ML-r²SCAN gives NbPd$_2$ScSn$_2$ (space group Pmn2$_1$) an estimated band gap of 0.39 eV. ML-r2SCAN+D3 predicts that glassy Se$_{0.49}$Ge$_{0.37}$As$_{0.14}$ (remark: a learned potential made the glass) has an estimated gap without tail states of 1.46 eV.